Zn15Rh2Rb2 (R-3m)
functional: ML-r2SCAN
intensity reflection coefficient at 633 nm: 64 %